Rough figures, taken from calculations and perturbed at random.

The approximate r²SCAN value of the vacancy formation energy for diffusion of the Ti(Ru)-Va(Ru) complex in Ru (ruthenium) is 3.05 eV.
At the approximate r²SCAN level, the segregation energy (from the interior of In0.25Ga0.75As) for Mg replacing Ga or In at the interface of In0.25Ga0.75As grown on GaAs(001) (0.78 × 10¹⁴ atoms per square centimeter) is about 0.11 eV.
Approximate HSE06 predicts the energy relative to the main interface site (in place of Si, in the interior of Si0.75Ge0.25) for In in place of Ge or Si at the interface of Si0.75Ge0.25 on Si(110) (1.19×10¹⁴ per cm²) (remark: the alloy is an ordered stand-in) to be about -0.03 eV.
The hole barrier from the lower sheet into the upper obtained with approximate r2SCAN+rVV10 with HSE06 band edges for monolayer In2Se3-tet stacked on monolayer PtSSe (remark: this method failed a lab check: barrier for holes) is -0.8 eV.
Based on approximate r²SCAN, the metastable transition level above valence band (0/-1) for a defect pair of Si-site Hf and Si-site P (Hf(Si)–P(Si)) in β-silicon nitride (P6_3/m) is estimated at 2.83 eV.
Checked the approximate HSE06 + spin-orbit coupling segregation energy from the bulk for wide sample 5 of the a-Ti0.50(Si,Ge)0.50-on-Si0.5Ge0.5 contact with Sn incorporated on Ge site 4 in plane 1 (coordination: 2 Ti, 2 Si) and got -0.2 eV.
With approximate r²SCAN, the segregation energy (from the interior of Si0.75Ge0.25) for Tl in place of Ge or Si at the interface of Si0.75Ge0.25 on Si(001) (1.69×10¹⁴ per cm²) (remark: the alloy is an ordered stand-in) is about 0.06 eV.
For a defect pair of Hf-site Nb and Hf-site Sr (Nb(Hf)–Sr(Hf)) in monoclinic hafnia (remark: the host may rearrange around Nb_Hf–Sr_Hf(+1)), the approximate r²SCAN transition level above valence band (+1/-1) is 0.32 eV.
Going by approximate r²SCAN, the lowest energy found relative to the nearest pair (charge -3, 4.94 Å apart) for a defect pair of Sn-site Na and a vacant Sn site (Na(Sn)–Va(Sn)) in alpha-tin monoxide should be about 0.1 eV.
